Properties predicted by machine learning for real and hypothetical materials

ML-r2SCAN run on ScBi2B2O8 (Pca21, orthorhombic) finished: mean lattice thermal conductivity with one isotope of each element at 300 K by the Boltzmann equation in r2SCAN = 2.33 W/(m K)
ML-r2SCAN run on KCrV2O7 (P2/c, monoclinic) finished: hole mass = 10.9 m_e
ML-HSE06 run on UIn2O6 (C2/m) finished: estimated band gap = 3.47 eV
ML-r2SCAN+rVV10 run on amorphous Si75Mo15Al10 oxide (remark: a learned potential made the glass) finished: formation energy = -2.88 eV/atom
ML-r2SCAN+rVV10 run on Im-3 IrAs3(100) on R-3m Bi3Se4(0001) (remark: this method failed a lab check) finished: work of separation = 0.75 J/m²
ML-r2SCAN run on Ti2NiGe6 (Cmmm) finished: estimated band gap = 0.00 eV
ML-r2SCAN+rVV10 run on Ru2Se3S (C2/c) finished: electron effective mass = 0.45 electron masses
ML-r2SCAN run on Pd7Se (Fm-3m) finished: plasma frequency = 3.22 eV
an ML model of a dielectric-dependent hybrid with spin–orbit coupling run on PbTiO3–KTaxNb1−xO3 (x = 0.5) heterointerface, pseudomorphic on NaTa0.5Sb0.5O3(001) (remark: this method failed a lab check) finished: electron barrier from the first layer into the second = -0.30 eV
ML-r2SCAN run on film of W5Si3 on ZnO (0001) finished: interface energy = 0.57 J/m²
ML-r2SCAN run on ScZrOs2 (Fm-3m) finished: shear modulus = 95 GPa
ML-r2SCAN run on Y5CN4 (C2/m, monoclinic) finished: plasma frequency = 2.15 eV
ML-HSE06 with spin–orbit coupling run on In0.25Ga0.75As/Al0.6875Ga0.3125As on GaP(001) (remark: this method failed a lab check) finished: electron barrier from the first layer into the second = 0.03 eV
ML-r2SCAN run on CaAuSi6 (P4/mmm), (110) surface finished: surface energy = 0.83 J/m²
ML-r2SCAN with HSE06 band edges run on YPtSb (F-43m), Te on Sb's site, in the growth that favours it most (remark: further charges may be stable) finished: formation energy with Fermi level in mid gap = 0.75 eV
ML-r2SCAN+U run on Cd2FeVO6 (P4/ncc) finished: hole mass = 3.23 m_e
ML-r2SCAN run on amorphous 71Al2O3-29La2O3 (mol%) (remark: a learned potential made the glass) finished: static dielectric constant = 13.5
ML-HSE06 run on K3Hf2F14 (P-1, triclinic), (110) surface, from the bulk band edges finished: ionization energy = 9.78 eV
ML-HSE06 with spin–orbit coupling run on In0.9375Ga0.0625As/Al0.375Ga0.625Sb on InP(110) (remark: this method failed a lab check) finished: hole barrier from the first layer into the second = -0.57 eV
ML-r2SCAN+rVV10 with HSE06 band edges run on cubic HfPdSn (110) on cubic Cu3TaSe4 (110) finished: valence offset (film less substrate) = 1.09 eV
ML-TASK run on SnSiTe (R-3m, rhombohedral) finished: estimated band gap = 0.00 eV
ML-r2SCAN run on Mg3ZnMo4N8 (P63/mmc, hexagonal) finished: hole mass = 0.62 m_e
ML-r2SCAN with hybrid band edges run on Si3Ge–Al0.6Zr0.4O1.7 interface (remark: a learned potential made the glass; this method failed a lab check) finished: electron barrier = 1.73 eV
ML-r2SCAN+rVV10 run on hexagonal AlN (10-10) on tetragonal Sr2TiO4 (001) (remark: this method failed a lab check) finished: work of separation = 1.87 J/m²
ML-r2SCAN run on Ba2ZnO3 (C2/c, monoclinic), (100) surface, from the bulk band edges finished: ionization energy = 3.55 eV
ML-r2SCANh run on Cu2SnSeS2 (Cc, monoclinic) (remark: without LO-TO splitting) finished: highest zone-center phonon = 338 cm⁻¹
ML-HSE06 run on Na2Ac2PaSe6 (C2/m, monoclinic) finished: estimated band gap = 2.37 eV
ML-r2SCAN+rVV10 run on BaIn2Te2 (R-3m, rhombohedral) finished: hole mass = 0.243 m_e
ML-r2SCAN run on film of ScAu on ZnO (000-1) finished: interface energy = -4.10 J/m²
ML-r2SCAN run on TlVO3 (thallium(I) metavanadate) (Pbcm, orthorhombic) finished: electron effective mass = 4.7 electron masses
ML-r2SCAN+U run on AgNiAsO4 (Pnma, orthorhombic) finished: shear modulus = 39.1 GPa
ML-r2SCAN and r2SCAN+rVV10 run on Cs2TiTeS2 (Cmcm, orthorhombic) finished: electronic permittivity = 5.14